Estimates, from a fitted model

Columns: ML-estimated band gap [eV]; ML-estimated Debye characteristic temperature [K]; ML-estimated thermal conductivity [W/(m K)]; ML-estimated highest phonon frequency [cm-1]
SrZr2Ni3W2O13: 2.7 468 2.7 856
Ti0.89La0.11O1.91: 3.2 586 2.5 863
CsLaTa2O7 (P4/mmm): 3.8 334 1.6 908
CsEuBr0.15Cl2.85: 2.9 165 0.9 225
SrTlCO3F: 4.4 248 0.9 1460
RhBr3: 1.5 164 2.0 247
PAgS2: 2.5 203 0.72 567
Al5Sm2BaRbO12: 5.5 457 2.0 928
Cl3P0.95Sb0.05: 4.2 146 1.1 528
VAgI2Pd0.32O7.68: 2.0 244 0.9 913
CuIn0.67Ga0.33S2: 1.7 293 3.4 361
SbTeRu0.9Ta0.1: 0.38 295 3.8 268
La0.96Zn0.2Mg0.8O3: 4.4 470 3.6 694
InP2I9: 2.1 104 0.49 346
HgNiSe2: 0.55 165 1.7 234
CsBaCl3: 7.7 172 0.8 188